Estimates, from a fitted model

For each compound: ML-estimated bandgap [electron-volts]; ML-estimated Debye temperature [K]; ML-estimated thermal conductivity [W/(m K)]
Fe0.8Ni0.2CuSe2, 0.22 236 3.5
SbSI2F6, 2.88 126 0.8
Bi2Mo0.91W0.09O6, 2.56 294 1.9
SrZnAg2P2, 1.09 272 1.7
Mn0.98Zn0.02S, 3.22 308 4.8
Y0.2Al0.8N, 4.48 695 5.2
Ba3In2(PS4)4, 3.12 228 1.0
Re3ClN4, 1.15 321 24